1. trigonal CuCoVGe (P3, No. 143): ML-r2SCAN meta-GGA mean imaginary dielectric constant ε₂ due to interband transitions at wavelengths of 800 to 2500 nm 35